Machine-learning estimates, not calculations

We ran surrogate r²SCAN+rVV10 on P-6m2 MoC(11-20) on I4/mmm Ba2PbO4(110) (remark: this method failed a lab check: work of separation) and found that its work of separation is 2.9 J/m².
When Pnma Ni2Si(001) on Pm-3n Mo3Ge(100) is calculated with surrogate r²SCAN+rVV10, the work of separation is 4.58 J/m².
When a film of SnS(100) [Pnma] on BaTiO3(010) [Amm2] is calculated with surrogate r²SCAN+rVV10, the work of separation is 0.49 J/m².
When a film of Nb5N6(0001) [P63/mcm] on TbHg(111) [Pm-3m] is calculated with surrogate r²SCAN+rVV10, the work of separation is 3.43 J/m².
We ran surrogate r²SCAN+rVV10 on a film of Tm(0001) [P63/mmc] on Nb2AlC(0001) [P63/mmc] and found that its work of separation is 3.58 J/m².
When a film of KNdS2(0001) [R-3m] on KLaTe2(0001) [R-3m] is calculated with surrogate r²SCAN+rVV10, the work of separation is 0.77 J/m².
When a film of Cu2CdSiTe4(001) [I-42m] on CuRhO2(01-12) [R-3m] is calculated with surrogate r²SCAN+rVV10, the work of separation is 0.89 J/m².
When a film of Ag(111) [Fm-3m] on Cu3Ge(100) [Pmmn] is calculated with surrogate r²SCAN+rVV10, the work of separation is 2.15 J/m².
We ran surrogate r²SCAN+rVV10 on a film of NdGa2(10-12) [P6/mmm] on Na2Se(111) [Fm-3m] (remark: this method failed a lab check: work of separation) and found that its work of separation is 0.76 J/m².
We ran surrogate r²SCAN+rVV10 on a film of W(111) [Im-3m] on MnTiO3(0001) [R-3] (remark: this method failed a lab check: work of separation) and found that its work of separation is 2.25 J/m².
When a film of Mo2C(010) [Pbcn] on Ti2GaC(0001) [P63/mmc] is calculated with surrogate r²SCAN+rVV10, the work of separation is 4.8 J/m².
When a film of FeP2(101) [Pnnm] on YNiSb(100) [F-43m] is calculated with surrogate r²SCAN+rVV10, the work of separation is 2.42 J/m².
When a film of CaO2H2(0001) [P-3m1] on CaH2(001) [Pnma] is calculated with surrogate r²SCAN+rVV10, the work of separation is 0.8 J/m².
We ran surrogate r²SCAN+rVV10 on I41/a CaMoO4(001) on Pbca HfO2(001) and found that its work of separation is 1.57 J/m².
When a film of Ca3BiN(110) [Pm-3m] on AlN(11-20) [P63mc] is calculated with surrogate r²SCAN+rVV10, the work of separation is 1.29 J/m².
We ran surrogate r²SCAN+rVV10 on a film of Bi2Ru2O7(111) [Fd-3m] on ZnO(0001)A [P63mc] (remark: this method failed a lab check: work of separation) and found that its work of separation is 1.85 J/m².
We ran surrogate r²SCAN+rVV10 on a film of SiC(100) [F-43m] on LaSeF(10-12) [P63/mmc] and found that its work of separation is 2.34 J/m².
We ran surrogate r²SCAN+rVV10 on a film of PtSb(10-11) [P63/mmc] on ZrSiO4(100) [I41/amd] (remark: this method failed a lab check: work of separation) and found that its work of separation is 0.7 J/m².
When a film of TiC(100) [Fm-3m] on LaOS(201) [Cmce] is calculated with surrogate r²SCAN+rVV10 (remark: this method failed a lab check: work of separation), the work of separation is 0.94 J/m².
When a film of Zr(10-11) [P63/mmc] on AgAlTe2(101) [I-42d] is calculated with surrogate r²SCAN+rVV10 (remark: this method failed a lab check: work of separation), the work of separation is 2.09 J/m².
We ran surrogate r²SCAN+rVV10 on Cmcm CaAg(001) on P-62m Pd2Si(0001) and found that its work of separation is 2.33 J/m².
When a film of NiTe2(0001) [P-3m1] on RbLaSe2(10-14) [R-3m] is calculated with surrogate r²SCAN+rVV10 (remark: this method failed a lab check: work of separation), the work of separation is 0.38 J/m².
We ran surrogate r²SCAN+rVV10 on a film of V3S(110) [I-42m] on YRh2(110) [Fd-3m] and found that its work of separation is 3.5 J/m².
When P63/mcm Zr5Al3C(10-10) on P-6m2 MoC(10-10) is calculated with surrogate r²SCAN+rVV10, the work of separation is 4.55 J/m².
We ran surrogate r²SCAN+rVV10 on P42/mnm MoO2(101) on P63/mmc BN(0001) (remark: this method failed a lab check: work of separation) and found that its work of separation is 0.39 J/m².
We ran surrogate r²SCAN+rVV10 on a film of IrGe(011) [Pnma] on MgF2(110) [P42/mnm] (remark: this method failed a lab check: work of separation) and found that its work of separation is 0.45 J/m².
We ran surrogate r²SCAN+rVV10 on a film of ZrH2(112) [I4/mmm] on Cu15Si4(110) [I-43d] and found that its work of separation is 3.15 J/m².
We ran surrogate r²SCAN+rVV10 on Au(111) on IrSi(011) (MnP structure) (remark: this method has passed no lab check, and failed one on pairs that react) and found that its work of separation is 2.36 J/m².
We ran surrogate r²SCAN+rVV10 on a film of In2O3(110) [Ia-3] on BeSe(110) [F-43m] and found that its work of separation is 2.24 J/m².
We ran surrogate r²SCAN+rVV10 on a film of Cu2ZnGeTe4(001) [I-4] on CaGeN2(001) [I-42d] and found that its work of separation is 1.26 J/m².
We ran surrogate r²SCAN+rVV10 on a film of SnSe(100) [Pnma] on YNiSb(110) [F-43m] and found that its work of separation is 1.11 J/m².
We ran surrogate r²SCAN+rVV10 on P63/mmc Sm(0001) on Fd-3m Ti2C(100) and found that its work of separation is 2.52 J/m².